Task: estimate the ML-r²SCAN+rVV10 on a learned potential's paths result for diffusion of interstitial S in ordered Sr0.2Ca0.8S (C2/m) (path: the easiest).
Answer: migration barrier 0.40 eV

Task: estimate the ML-r²SCAN+rVV10 with HSE06 band edges result for CsCuO (100) deposited on GaAs (100).
Answer: valence offset (film less substrate) -0.43 eV

Q: What does an ML model of a dielectric-dependent hybrid + SOC give for SrSnO3/SrZrxSn1−xO3 (x = 0.25), pseudomorphic on PrScO3(001) (remark: this method failed a lab check)?
A: The hole barrier from the first layer into the second is -0.01 eV.

Task: estimate the ML model of a dielectric-dependent hybrid + SOC result for β-(AlxGa1−x)2O3 (x = 0.125)/β-Al0.75In0.5Ga0.75O3, pseudomorphic on β-In0.25Ga1.75O3(010) (remark: this method failed a lab check).
Answer: hole barrier from the first layer into the second 0.03 eV

Task: estimate the ML-r²SCAN result for crystalline Ti3TaN4 in contact with SiO2 (remark: a learned potential made the glass).
Answer: unrelaxed work of separation 0.81 J/m²

Q: What does ML-r²SCAN give for Sc16Te6AsC3Se4S2 (P1)?
A: The formation energy is -1.49 eV per atom.

Task: estimate the ML-r²SCAN+rVV10 with HSE06 band edges result for P-3m1 SnS2(0001) on P42/mnm TiO2(100).
Answer: valence offset (film less substrate) 1.09 eV

Task: estimate the ML-r²SCAN+rVV10 result for Ba2Nb2O7 (Imma).
Answer: formation energy -3.25 eV per atom